Values estimated by a neural network for known or invented materials (not simulated directly)

monoclinic BaMgBi₄ in Pm was studied in ML-r2SCAN+rVV10, where its cohesive energy equals 2.8 eV/atom.